crystal & symmetry & system & functional & remark & (0/+) defect level above the top of the valence band [eV] \\
\hline
Cs2SnTe4 & C2/c & Sn self-interstitial & ML-r2SCAN+rVV10 with HSE06 band edges & further charges may be stable & 0.80 \\
ZnSe & P6_3mc & substitutional As impurity at the Se site & ML-DFT-HSE06 & further charges may be stable & 0.16 \\